Estimates, from a fitted model

# ML-estimated thermal conductivity [W/(m K)]; ML-estimated heat of formation [eV/atom]; ML-estimated characteristic Debye temperature [K]; ML-estimated shear modulus [GPa]; ML-estimated mean atomic volume [Å³]
AlSeAgS | 0.67 -0.8 235 19.0 22.3
Ge<sub>0.69</sub>Si<sub>2.31</sub>N<sub>3.71</sub>O<sub>0.22</sub> | 19.0 -1.1 821 113 11.43
RbKCeF<sub>6</sub> (rubidium potassium cerium fluoride) | 1.65 -3.6 239 13.9 17.63
LiO<sub>2</sub>Tm | 5.2 -3.3 430 60 12.42
intermetallic NaCeBi<sub>2</sub> | 7.6 -0.8 154 19.6 30.8
SrIn<sub>2</sub>GeS<sub>6</sub> | 0.91 -1.0 244 19.6 23.9
SmTlSb<sub>6</sub>Se<sub>11</sub> | 0.56 -0.50 184 18.0 27.5
BaBe2Zn6H2S10 | 1.66 -1.1 320 27.5 19.04
cubic Zn<sub>0.84</sub>Be<sub>0.036</sub>Ba<sub>0.004</sub>Mg<sub>0.12</sub>Se (No. 216) | 3.55 -0.9 270 27.0 22.9
intermetallic YbMg<sub>2</sub>Sn<sub>2</sub> | 6.2 -0.49 236 24.5 26.4
HfSe<sub>5</sub> (hafnium selenide) | 3.38 -0.74 156 13.4 25.6
Tb<sub>1.98</sub>Ni<sub>0.02</sub>O<sub>3</sub> (terbium nickel oxide) | 5.9 -3.8 388 63 15.23
Sn2GeAs3 | 19.7 -0.09 234 34.4 23.1
Nd<sub>3</sub>Al<sub>5</sub>O<sub>12</sub> (neodymium aluminum oxide) | 8.3 -3.6 631 102 11.36
NaBiSeO | 0.92 -1.1 213 23.4 20.6
CeHo<sub>3</sub>Te<sub>6</sub> (cerium holmium telluride) | 0.73 -1.6 193 24.7 31.7